Wherever a method is named below, the value is a machine-learned estimate of what it would give, not a calculation or measurement. Some random noise has been added.

Density functional theory with ML-HSE06 puts the neutral-state binding energy for Nb substituting for Al and a vacancy on the Al sublattice in adjacent positions in the wurtzite AlN lattice at 4.9 eV.
[ML-HSE06] The binding energy for an adsorbed Li atom and Sb at a site normally held by Mo in adjacent positions in the monolayer MoTe2 lattice (remark: all defects neutral) is 1.86 eV.
For the 1NN complex of an extra Au atom between lattice sites with the Na interstitial in Y2O3 (Ia-3) (remark: all defects neutral), we find the ML-HSE06 defect-pair binding energy to be 3.18 eV.
In the case of the first-neighbour pair formed by the Bi_O substitutional defect and S on the O sublattice in TiO2 (I41/amd), the binding energy (energy released when two neutral defects form a neutral pair) from ML-HSE06 is 0.9 eV.
